Estimated by a model fitted to DFT

ML-r²SCAN+rVV10 run on P6₃/mmc Tc(10-11) on a P2₁/c MoO₂(010) substrate finished: interfacial work of separation = 3.17 J/m^2
ML-r²SCAN+rVV10 run on Fm-3m Al(111) on a Pm-3n V₃Ge(100) substrate finished: interfacial work of separation = 3.33 J/m^2
ML-r²SCAN+rVV10 run on Fm-3m Cu(100) on an I4/m Nb₅Te₄(100) substrate finished: interfacial work of separation = 0.93 J/m^2
ML-r²SCAN+rVV10 run on P2₁3 RuGe(100) on a P4₂/mnm MgSb₂O₆(001) substrate finished: interfacial work of separation = 2.76 J/m^2
ML-r²SCAN+rVV10 run on Fd-3m Gd₂Sn₂O₇(110) on a R-3m LaSb₅O₁₂(10-14) substrate finished: interfacial work of separation = 1.3 J/m^2
ML-r²SCAN+rVV10 run on P6₃/mmc Sr(10-11) on a P4/mbm Ta₃B₂(110) substrate finished: interfacial work of separation = 2.29 J/m^2
ML-r²SCAN+rVV10 run on P-6m2 WC(10-11) on a P6₃/mmc Ti(10-10) substrate finished: interfacial work of separation = 4.88 J/m^2
ML-r²SCAN+rVV10 run on R-3m Bi(01-15) on a R-3m HgIn(11-20) substrate finished: interfacial work of separation = 0.77 J/m^2